Learned estimates of DFT results for real and hypothetical materials (not calculations).

- strontium palladium antimonide SrPdSb (F-43m): ML-DFT (r2SCAN) vibrational free energy at 50 K 17 meV/atom